ML-r²SCAN+rVV10 with HSE06 band edges predicts that the Sb(0001)/ZnO(10−10) interface has a Φ_Bn of 0.42 eV. ML-r²SCAN+rVV10 with HSE06 band edges predicts that the Sb(0001)/KBr(001) interface has a Φ_Bn of 3.12 eV. ML-r²SCAN+rVV10 with HSE06 band edges gives the Al(001)/SrHfO₃(001) interface a Φ_Bn of 1.30 eV. ML-r²SCAN+rVV10 with HSE06 band edges predicts that the Ir(111)/MgTiO₃(0001) interface has a Φ_Bn of 3.01 eV. ML-r²SCAN+rVV10 with HSE06 band edges predicts that Sn(100) on YF3(010) (β-YF3 structure) has a Φ_Bn of 3.74 eV. ML-r²SCAN+rVV10 with HSE06 band edges gives Mo(110) on YAlO3(001) (orthorhombic perovskite structure) a Φ_Bn of 3.03 eV. ML-r²SCAN+rVV10 with HSE06 band edges gives the Ga(010)/ZrSiO₄(101) interface a Φ_Bn of 2.47 eV. ML-r²SCAN+rVV10 with HSE06 band edges predicts that the Sb(0001)/LiYF₄(101) interface has a Φ_Bn of 4.47 eV. ML-r²SCAN+rVV10 with HSE06 band edges predicts that the Zn(0001)/MoO₃(100) interface has a Φ_Bn of 0.44 eV. ML-r²SCAN+rVV10 with HSE06 band edges predicts that the Bi(0001)/LiCl(110) interface has a Φ_Bn of 4.08 eV. ML-r²SCAN+rVV10 with HSE06 band edges predicts that Cu3Au(111) on ZrO2(111) (baddeleyite structure) has a Φ_Bn of 1.46 eV. ML-r²SCAN+rVV10 with HSE06 band edges gives the Re(0001)/PbWO₄(101) interface a Φ_Bn of 1.70 eV. ML-r²SCAN+rVV10 with HSE06 band edges predicts that the Mo(110)/diamond-type C(001) interface has a Φ_Bn of 4.25 eV. ML-r²SCAN+rVV10 with HSE06 band edges gives the TiN(001)/La-terminated La₂SiO₅(010) interface a Φ_Bn of 1.43 eV. ML-r²SCAN+rVV10 with HSE06 band edges predicts that Au(001) on SnO2(100) (rutile structure) has a Φ_Bn of -0.38 eV. ML-r²SCAN+rVV10 with HSE06 band edges gives the Rh(111)/CaTiO₃(100) interface a Φ_Bn of 0.44 eV. ML-r²SCAN+rVV10 with HSE06 band edges gives the Tl(0001)/YTaO₄(010) interface a Φ_Bn of 0.89 eV. ML-r²SCAN+rVV10 with HSE06 band edges predicts that the Cu₃Au(111)/LiCl(110) interface has a Φ_Bn of 4.08 eV. ML-r²SCAN+rVV10 with HSE06 band edges gives Cd(0001) on Li2O(111) (antifluorite structure) a Φ_Bn of 4.73 eV. ML-r²SCAN+rVV10 with HSE06 band edges gives the Al₃Sc(111)/KBr(110) interface a Φ_Bn of 2.11 eV. ML-r²SCAN+rVV10 with HSE06 band edges predicts that the Cu(111)/Al₂SiO₅(001) interface has a Φ_Bn of 3.66 eV. ML-r²SCAN+rVV10 with HSE06 band edges gives Rh(111) on Li2O(110) (antifluorite structure) a Φ_Bn of 3.89 eV. ML-r²SCAN+rVV10 with HSE06 band edges predicts that the Sb(0001)/ZnGa₂O₄(001) interface has a Φ_Bn of 1.25 eV. ML-r²SCAN+rVV10 with HSE06 band edges gives the Hf(0001)/layered boron nitride-type BN(0001) interface a Φ_Bn of 2.70 eV. ML-r²SCAN+rVV10 with HSE06 band edges predicts that Ti(0001) on V2O5(001) (shcherbinaite structure) has a Φ_Bn of 0.44 eV. ML-r²SCAN+rVV10 with HSE06 band edges gives the Ir(111)/V₂O₅(001) interface a Φ_Bn of 0.47 eV. ML-r²SCAN+rVV10 with HSE06 band edges predicts that the Co(0001)/SrO(001) interface has a Φ_Bn of 2.28 eV. ML-r²SCAN+rVV10 with HSE06 band edges gives the Sr(111)/Na₂O(111) interface a Φ_Bn of 0.97 eV. ML-r²SCAN+rVV10 with HSE06 band edges predicts that the Zn(0001)/SrSnO₃(001) interface has a Φ_Bn of 0.20 eV. ML-r²SCAN+rVV10 with HSE06 band edges gives the Sn(100)/Hf-terminated SrHfO₃(010) interface a Φ_Bn of 2.28 eV. ML-r²SCAN+rVV10 with HSE06 band edges gives Zn(0001) on Si2N2O(010) (sinoite structure) a Φ_Bn of 4.06 eV. ML-r²SCAN+rVV10 with HSE06 band edges gives W(110) on InTaO4(−111) (wolframite structure) a Φ_Bn of 1.62 eV.